Crystal & Symmetry & Theory & Hole density of states mass [m_e] \\
\hline
Na2InO2F & Pmmn & ML-r²SCAN & 5.3 \\
NaSb & P212121 & ML-r2SCAN+rVV10 & 1.43 \\
Sr3Pb2Sc2O5S2 & I212121 & ML-r²SCAN & 1.49 \\
Sr8Ta4Ge2HN9 & P21/c & ML-r2SCAN+rVV10 & 3.36 \\
Li2Al10Si2PoO22 & P-1 & ML-r2SCAN+rVV10 & 8.2 \\
La2GaCrO6 & C2/m & ML-r2SCAN+U & 4.0 \\
Sn3GeTe2Se2 & P-1 & ML-r2SCAN+rVV10 & 0.43 \\
K3ScH8 & I-42m & ML-r²SCAN & 6.8 \\
Li4CoF7 & P-1 & ML-r2SCAN+U & 19.2 \\
CaZn2CuSe4O16 & P21/c & ML-r²SCAN & 7.9 \\
Tl2MoO6 & P-3m1 & ML-r2SCAN+U+rVV10 & 6.0 \\
KRb2LuF6 & I4/m & ML-r²SCAN & 33.3 \\